{"formula": "K3Sr2Ca2Bi3F20", "sg": "Cmmm", "case": "(111) surface", "xc": "ML-DFT-r2SCAN", "surface energy [J/m²]": 0.39}
{"formula": "Y₂Cr₂O₇", "sg": "C2/m, No. 12", "xc": "ML-r²SCAN+rVV10", "shear modulus [GPa]": 42.9}
{"formula": "(010) Na₃MnNp₂Te₆ surface", "sg": "C2/m, No. 12", "xc": "an ML model of the study of adsorption in HSE06 (starting from r²SCAN's structures)", "adsorption energy of CO by HSE06 [eV]": -0.46}
{"formula": "(100) BiFeSe surface", "sg": "Pbca, No. 61", "xc": "ML-DFT-r2SCAN", "work function [eV]": 4.51}
{"formula": "KNaH28C16O9", "sg": "P-1", "case": "(100) surface", "xc": "ML-r²SCAN+rVV10", "ionization energy [eV]": 5.17}
{"formula": "Rh", "sg": "Fm-3m", "case": "dilute Cu solute", "xc": "ML-DFT-r2SCAN", "heat of solution from its element [eV]": 0.30}
{"formula": "GaN(101̄0) contacted by Re", "xc": "ML-DFT-r2SCAN", "interface energy [J/m²]": 2.60}
{"formula": "ZrGa2 on H-terminated diamond(110)", "xc": "ML-r²SCAN with HSE06 band edges", "remark": "this method failed a lab check", "electron barrier [eV]": 4.90}
{"formula": "junction between Cd₀.₈₇₅Zn₀.₁₂₅S and Mg₀.₇₅Hg₀.₂₅Se, strained to Zn₀.₆₂₅Cd₀.₃₇₅Se (001)", "xc": "ML-HSE06+SOC", "remark": "this method failed a lab check", "electron barrier from the first layer into the second [eV]": 0.24}
{"formula": "Lu2Bi2Ti3O12", "sg": "P2/c", "xc": "ML-DFT-HSE06", "estimated band gap [eV]": 3.88}
{"formula": "HfZn2Al", "sg": "P4/mmm", "case": "(112) surface", "xc": "ML-DFT-PBEsol", "surface energy [J/m²]": 2.03}
{"formula": "Y₄AgZnAl₂", "sg": "R3̄m, No. 166", "xc": "ML-DFT-r2SCAN", "formation energy [eV per atom]": -0.41}
{"formula": "TiO(201) (C2/m)/BaCu₄S₃(011) (Cmcm)", "xc": "ML-r²SCAN+rVV10", "remark": "this method failed a lab check", "work of separation [J/m²]": 2.02}
{"formula": "Ca₄Hf₂BiAsN₂", "sg": "I4mm, No. 107", "case": "neutral vacancy on the N sublattice (V_{N}), nitrogen-rich environment", "xc": "ML-r²SCAN+rVV10", "formation energy [eV]": 4.42}
{"formula": "CoS₂(100) (Pa3̄)/CaO₂(001) (I4/mmm)", "xc": "ML-r²SCAN+rVV10", "remark": "this method failed a lab check", "work of separation [J/m²]": 0.51}
{"formula": "Os(0001) bonded to Ga₂O₃(112̄0) (corundum structure)", "xc": "ML-r²SCAN+rVV10 with HSE06 band edges", "electron barrier [eV]": 1.14}
{"formula": "Rb₃Na₂PbF₉", "sg": "P3̄m1, No. 164", "xc": "ML-DFT-r2SCAN", "remark": "without LO-TO splitting", "highest zone-center phonon [cm⁻¹]": 493}
{"formula": "AlSi₂Bi", "sg": "C2/m, No. 12", "xc": "ML-r²SCAN+rVV10", "bulk modulus [GPa]": 48.9}
{"formula": "MoSe₂(0001) (P6₃/mmc)/ZnGeO₃(0001) (R3̄) junction", "xc": "ML-r²SCAN+rVV10 with HSE06 band edges", "valence offset (film less substrate) [eV]": 1.77}
{"formula": "NbV₃Cr₅Si₃O₂₂", "sg": "P4̄, No. 81", "xc": "ML-r²SCAN+U", "formation energy [eV per atom]": -2.62}
{"formula": "(102) In₂CdSiSe₄ surface", "sg": "I4̄2m, No. 121", "case": "from the bulk band edges", "xc": "ML-DFT-r2SCAN", "ionization energy [eV]": 4.77}
{"formula": "single-layer arsenene in contact with VTe₂", "xc": "ML-r²SCAN+rVV10", "unrelaxed work of separation [J/m²]": 0.26}
{"formula": "bilayer PdC3NH4I", "xc": "ML-r²SCAN+rVV10", "remark": "this method failed a lab check", "work of separation [J/m²]": 0.239}
{"formula": "Ni(111) bonded to HfN(001) (rock salt type)", "xc": "ML-r²SCAN+rVV10", "remark": "this method failed a lab check", "work of separation [J/m²]": 3.69}
{"formula": "MnCr₂P₂S₁₁", "sg": "P2/m, No. 10", "xc": "ML-r²SCAN+rVV10", "shear modulus [GPa]": 22.3}
{"formula": "single-layer WSe₂ in contact with Ga(010)", "xc": "ML-r²SCAN+rVV10", "unrelaxed work of separation [J/m²]": 0.42}
{"formula": "film of Ru₃Ti on a-HfO₂", "xc": "ML-DFT-r2SCAN", "remark": "a learned potential made the glass", "unrelaxed work of separation [J/m²]": 2.72}
{"formula": "amorphous SiO₂–HfO₂ dielectric stack incorporating a layer of Ag–Th–O with cation fractions of 50% Ag and 50% Th", "xc": "ML-DFT-r2SCAN", "remark": "a learned potential made the glass; this method failed a lab check; the HfO2 is largely crystalline", "threshold shift [V]": -0.761}
{"formula": "Co₈₃P₁₄Ti₃ metallic glass", "xc": "ML-DFT-r2SCAN", "remark": "a learned potential made the glass", "density [g/cm³]": 8.23}
{"formula": "SnAs₂N₄", "sg": "Cmm2, No. 35", "xc": "ML-r²SCAN+rVV10", "bulk modulus [GPa]": 54}
{"formula": "Ba₃La₂ZrCrO₁₁", "sg": "P3₁, No. 144", "xc": "ML-DFT-HSE06", "estimated band gap [eV]": 2.31}
{"formula": "La₁₁Zn₄In₉", "sg": "Cmmm, No. 65", "xc": "ML-DFT-r2SCAN", "plasma frequency [eV]": 2.14}